Surrogate-model predictions

[ML-estimated r2SCAN+rVV10] zirconium tritelluride (001) (P21/m)/platinum(111) (Fm-3m): work of separation = 1.6 J/m²
[ML-estimated r2SCAN+rVV10] HfMo2(111) (Fd-3m)/titanium aluminum carbide 312 (0001) (P63/mmc): work of separation = 5.3 J/m²
[ML-estimated r2SCAN+rVV10] Pm-3m PrCd(110) on Fm-3m CaSe(100) (remark: this method failed a lab check: work of separation): work of separation = 0.7 J/m²
[ML-estimated r2SCAN+rVV10] Mo3Al2C(100) (P4132)/trivanadium silicide (100) (Pm-3n): work of separation = 5.4 J/m²
[ML-estimated r2SCAN+rVV10] P63/mmc AgAlO2(10-10) on Pnnm OsP2(101): work of separation = 1.2 J/m²
[ML-estimated r2SCAN+rVV10] gallium selenide (0001) (P-6m2)/AlInN2(110) (Pmc21) [wurtzite (10-10)]: work of separation = 0.4 J/m²
[ML-estimated r2SCAN+rVV10] platinum digermanide (010) (Pnnm)/cesium auride (110) (Pm-3m) (remark: this method failed a lab check: work of separation): work of separation = 1 J/m²
[ML-estimated r2SCAN+rVV10] CuMnAs(100) (P4/nmm)/lead telluride (110) (Fm-3m) (remark: this method failed a lab check: work of separation): work of separation = 1 J/m²